Machine-learning estimates, not calculations

compound; theory; remark; separation work [J/m2]
Fd-3m ScNi2(100) on Pm-3m CuAu3(111); ML-r2SCAN+rVV10; -; 3.43
RbDyO2(10-14)/SnSe2(0001) interface; ML-r2SCAN+rVV10; -; 0.48
V2AlC(0001)/SrZnO2(001) interface; ML-r2SCAN+rVV10; this method failed a lab check: work of separation; 3.58
I-42m Cu2CdGeTe4(001) on I-43m Ca4Al6O13(100); ML-r2SCAN+rVV10; -; 0.5
Cu3Ge(100)/CeO2(111) interface; ML-r2SCAN+rVV10; this method failed a lab check: work of separation; 0.94
NbAs(103)/LaCuO3(11-20) interface; ML-r2SCAN+rVV10; -; 2.22
Fd-3m LiZn(111) on I4/mmm TiGa3(112); ML-r2SCAN+rVV10; -; 1.63
Cu(110)/MnAs(10-11) interface; ML-r2SCAN+rVV10; -; 2.34
Ac(111)/Ba2ZnN2(101) interface; ML-r2SCAN+rVV10; this method failed a lab check: work of separation; 1.19
Nb3Se4(11-20)/TlI(001) interface; ML-r2SCAN+rVV10; this method failed a lab check: work of separation; 0.53
ZrGeTe4(010)/Ca3SnO(110) interface; ML-r2SCAN+rVV10; -; 0.93
Ta2Si(211)/PaIr3(111) interface; ML-r2SCAN+rVV10; -; 4.42